Machine-learning estimates for known or invented materials (not calculations).

Q: What does ML-r²SCAN+rVV10 give for a-Ti₀.₃₈Al₀.₃₅Hf₀.₂₇O₁.₈₂ (remark: a learned potential made the glass)?
A: The formation energy is -3.4 eV/atom.